Within ML-RPBE, the (112) surface of Gd4Sn3O12 in P-1 is found to have an E<sub>ads</sub> of OH (RPBE) of 1.07 eV.
Within ML-r²SCAN, amorphous La41W37Hf22 oxide (remark: a learned potential made the glass) is found to have a total dielectric constant (electronic + ionic) of 16.7.
Ni<sub>71</sub>P<sub>29</sub> metallic glass (at.%) was studied in ML-r²SCAN (remark: a learned potential made the glass; the modulus is about 15% above a fully relaxed glass's), where its elastic modulus (E) equals 122 GPa.
the (0001) BaBeCa<sub>2</sub>O<sub>8</sub>Si<sub>2</sub> surface in P-3 was studied in ML-r²SCAN, where its VBM depth below vacuum equals 5.86 eV.
the TiZn<sub>3</sub>/O-terminated diamond(110) interface was studied in ML-r2SCAN with HSE06 band edges (remark: this method failed a lab check), where its φ<sub>Bn</sub> equals 3.25 eV.
Within ML-r²SCAN, Ni<sub>2</sub>Pa in Fd-3m is found to have a modulus of rigidity of 62 GPa.
SrMg2Ni in Cmcm was studied in ML-r²SCAN, where its electrical resistivity at 300 K equals 20.7 uOhm cm.
ZnCd2Se3 in P3m1 was studied in ML-r²SCAN, where its ε<sub>∞</sub> (r2SCAN) equals 6.55.
TlLiSe in P4/nmm was studied in ML-r2SCAN+rVV10, where its enthalpy of formation equals -0.89 eV atom⁻¹.
Within ML-r2SCAN, quasi-harmonic to first order, Sr5GeP2 in Pna21 is found to have a mean linear thermal expansion coefficient at 300 K from r2SCAN of 14.4 ppm/°C.
The (013) surface of Ti4BeB3 in Amm2 was studied in ML-r²SCAN, where its surface energy σ equals 2.87 J/m2.
Within ML-r2SCAN+rVV10, the (310) As<sub>12</sub>GeSi<sub>2</sub>Sn<sub>6</sub> surface in C2 is found to have a VBM depth below vacuum of 5.08 eV.
Within ML-r2SCAN+rVV10 with HSE06 band edges, Sn<sub>2</sub>S<sub>3</sub>(101) deposited on AlInP<sub>2</sub>(100) [zincblende (110)] is found to have a hole barrier from Sn<sub>2</sub>S<sub>3</sub> into AlInP<sub>2</sub> of 0.31 eV.
The (100) surface of CaSe3 in P21/m (from the bulk band edges) was studied in ML-r2SCAN+rVV10, where its VBM depth below vacuum equals 5.36 eV.
Within ML-r2SCAN+rVV10 with HSE06 band edges, AlGaN<sub>2</sub>(010) [wurtzite (10-10)] deposited on PdP<sub>2</sub>O<sub>6</sub>(210) is found to have a hole barrier from AlGaN<sub>2</sub> into PdP<sub>2</sub>O<sub>6</sub> of 0.16 eV.
MoNb<sub>2</sub>O<sub>6</sub> in P4<sub>2</sub>nm (at 300 K) was studied in ML-r²SCAN, where its κ<sub>L</sub> (isotopically pure) equals 8.5 W/(m·K).
Within ML-r²SCAN, a neutral vacant Ga site in Cu<sub>2</sub>Ga<sub>9</sub>Rh<sub>3</sub> in C2/c (Ga-rich) is found to have a defect formation enthalpy ΔH<sub>f</sub> of 0.98 eV.
Sc6Ti4V3C10 in P-1 was studied in ML-r²SCAN, where its modulus of rigidity equals 109 GPa.
K<sub>3</sub>O<sub>2</sub>Se<sub>2</sub>Ta in Fmm2 was studied in ML-r2SCAN+rVV10, where its hole effective mass equals 1.59 m₀.
CoCr<sub>14</sub>Ir<sub>58</sub>Mg<sub>7</sub> in Pmmm was studied in ML-r²SCAN, where its estimated bandgap energy equals 0.00 eV.
Within ML-r²SCAN, a-(PbO)<sub>0.38</sub>(HfO<sub>2</sub>)<sub>0.33</sub>(SiO<sub>2</sub>)<sub>0.29</sub> (remark: a learned potential made the glass) is found to have a total dielectric constant (electronic + ionic) of 15.1.
Within ML-r²SCAN, Ti<sub>79</sub>Co<sub>5</sub>B<sub>9</sub>C<sub>7</sub> metallic glass (at.%) (remark: a learned potential made the glass) is found to have a formation energy relative to the pure elements of -0.14 eV atom⁻¹.
Fe substituting for Zn in BeS<sub>4</sub>Zn<sub>3</sub> in I-42m (in the growth that favours it most) was studied in ML-r2SCAN with HSE06 band edges (remark: further charges may be stable), where its defect formation energy with E<sub>F</sub> halfway between the VBM and CBM equals 0.29 eV.
Hf as a dilute alloying solute in Al in Fm-3m was studied in ML-r²SCAN, where its solution energy relative to the elemental solute equals -1.09 eV.
Within ML-r²SCAN, Ba<sub>3</sub>Dy<sub>2</sub>Ga<sub>3</sub>O<sub>6</sub>Sb<sub>3</sub> in P2<sub>1</sub> is found to have an electron effective mass m* of 0.57 m₀.
a film of WC(10-10) on CaTiO<sub>3</sub>(001) was studied in ML-r2SCAN+rVV10 with HSE06 band edges (remark: this method failed a lab check), where its φ<sub>Bn</sub> equals 0.47 eV.
Within ML-r2SCAN+rVV10, a neutral vacant Si site in C<sub>9</sub>H<sub>17</sub>SiO<sub>6</sub> in P2<sub>1</sub> (Si-rich) is found to have a defect formation enthalpy ΔH<sub>f</sub> of 7.38 eV.
a-In<sub>2</sub>O<sub>3</sub>–Al<sub>2</sub>O<sub>3</sub>–Ga<sub>2</sub>O<sub>3</sub> (59 mol% In<sub>2</sub>O<sub>3</sub>, 33 mol% Al<sub>2</sub>O<sub>3</sub>, 8 mol% Ga<sub>2</sub>O<sub>3</sub>) was studied in ML-r2SCAN+rVV10 (remark: a learned potential made the glass), where its density ρ equals 5.67 g/cm³.
Ba<sub>12</sub>La<sub>8</sub>S<sub>45</sub>Zr<sub>15</sub> in Pbam was studied in ML-r²SCAN, where its enthalpy of formation equals -2.19 eV atom⁻¹.
A vacant N site in BeMoN<sub>2</sub> in R3m was studied in ML-r2SCAN with HSE06 band edges (remark: further charges may be stable), where its ε(0/-) − E<sub>v</sub> equals 0.81 eV.
the (110) Mg<sub>10</sub>O<sub>11</sub> surface in P-1 (from the bulk band edges) was studied in ML-r2SCAN+U, where its VBM depth below vacuum equals 5.30 eV.
B<sub>3</sub>CoO<sub>7</sub>Ru in Cmme was studied in ML-r2SCAN+U (remark: without LO-TO splitting), where its highest-frequency Γ mode without LO–TO splitting equals 1138 cm-1.